compound  symmetry  system  functional  electron affinity [eV]
TlAgV2O6  C2/c  (110) surface, from the bulk band edges  ML-r²SCAN  4.4
As₆CaO₂₄Zr₄(10-14) surface  R-3  from the bulk band edges  ML-HSE  2.3
Ca₃Cl₂Co₂O₆Sn(1 -1 0) surface  P-1  from the bulk band edges  ML-HSE  2.0
La2MoO6  I-42m  (101) surface, from the bulk band edges  ML-HSE  1.7
SSr₂Te(01-12) surface  R-3m  from the bulk band edges  ML-r2SCAN+rVV10  2.5
C₈Mg₁₅Sr(2 1 0) surface  F-43m  from the bulk band edges  ML-HSE  2.3
Ca₂Mg₄Nb₆O₂₁(1 1 0) surface  I-42m  from the bulk band edges  ML-r²SCAN  3.9
CuNi₄O₅(1 0 1) surface  C2/m  from the bulk band edges  ML-HSE  2.8